formula  space group  system  theory  migration energy [eV]
BeZnTeSe  Pnma  migration of the Se interstitial, path: the easiest  ML-r2SCAN+rVV10 on a learned potential's paths  0.34
GaYP2  P3m1  migration of the Y interstitial, ion charge: 3, path: the easiest  ML-r2SCAN on a learned potential's paths  1.35
LiAlTiO4  P4_122  O vacancy migration, ion charge: -2, path: the easiest  ML-r2SCAN on a learned potential's paths  0.77
Ca4HfSnO8  Pnnm  Ca vacancy migration, ion charge: 2, path: the easiest  ML-r2SCAN on a learned potential's paths  0.88
Ca2AlTaO6  Fm-3m  O vacancy migration, ion charge: -2, path: the easiest  ML-HSE06 on a learned potential's paths  0.76
FrAlF4  Pnma  Fr vacancy migration, ion charge: 1, path: the easiest  ML-r2SCAN on a learned potential's paths  0.72
Sr3ZrSe5  Pmma  Sr vacancy migration, ion charge: 3, path: the easiest  ML-r2SCAN+rVV10 on a learned potential's paths  0.85
GaAlGeO5  P3c1  migration of the Al interstitial, ion charge: 2, path: the easiest  ML-r2SCAN on a learned potential's paths  1.26
Ta2Cu3Ir6Au  P6/mmm  migration of the Ir interstitial, path: the easiest  ML-r2SCAN on a learned potential's paths  0.90
Zn2SiO4 (zinc silicate)  P4_122  Si vacancy migration, ion charge: 3, path: the easiest  ML-r2SCAN on a learned potential's paths  2.02
BaNi2P2  I4/mmm  Ba migration by the interstitial mechanism, path: the easiest  ML-r2SCAN on a learned potential's paths  0.65
W2Si  P-31m  migration of the W interstitial, path: the easiest  ML-r2SCAN on a learned potential's paths  0.73
Sr3Ag7Ge4  C2/m  migration of the Sr interstitial, path: the easiest  ML-r2SCAN on a learned potential's paths  0.60
Mn2N2O7  C2/m  Mn vacancy migration, ion charge: 2, path: the easiest  ML-HSE06 on a learned potential's paths  1.18
Ba2NiPt4Sb3  P-4m2  Pt vacancy migration, path: the easiest  ML-r2SCAN on a learned potential's paths  1.25
Zn2GeTiN4  I-4  Zn vacancy migration, ion charge: 2, path: the easiest  ML-HSE06 on a learned potential's paths  1.24
Hg2Cd3SeTe4  I-4m2  migration of the Cd interstitial, ion charge: 2, path: the easiest  ML-r2SCAN+rVV10 on a learned potential's paths  0.45
Li2UO4  I4/mmm  Li migration by the vacancy mechanism, charge: 1, path: the easiest  ML-r2SCAN on a learned potential's paths  0.78
BiRuO4  Pc  O vacancy migration, ion charge: -2, path: the easiest  ML-HSE06 on a learned potential's paths  0.70
Ba3Al2Ge3  Cmcm  Ba vacancy migration, path: the easiest  ML-r2SCAN on a learned potential's paths  0.73
Zr4C3P  P6_3/mmc  C vacancy migration, path: the easiest  ML-r2SCAN on a learned potential's paths  3.47
Nd3Pu2Se8Br  C2/c  Br vacancy migration, ion charge: -1, path: the easiest  ML-HSE06 on a learned potential's paths  1.61
Ag3GaSnO5  P2_1/c  O vacancy migration, ion charge: -2, path: the easiest  ML-HSE06 on a learned potential's paths  0.95
Ga2Bi2MoO9  C2  Bi migration by the vacancy mechanism, charge: 3, path: the easiest  ML-r2SCAN on a learned potential's paths  2.17